ML estimates for real and hypothetical materials.

Task: estimate the ML-DFT-r2SCAN result for tetragonal Mg₃AlPt₄Eu₂ in P4̄m2.
Answer: ρλ along the most favorable axis 18.4 ×10⁻¹⁶ Ω m²